Machine-learning estimates, not calculations

Compound, Symmetry, Case, Theory, Result
monoclinic HfO2, P21/c, substitutional Al on the Hf sublattice next to Sr in place of one Hf atom, ML-HSE06, Fermi-level-dependent binding energy at mid-gap 0.22 eV
SiO2, P3221, "Pd migration by the interstitial mechanism, α-quartz, charge +2", surrogate r2SCAN, migration barrier 0.51 eV
Al2O3, -, "W substituting Al and migrating via a Al vacancy in the 0 charge state, corundum", surrogate r2SCAN, migration energy 2.92 eV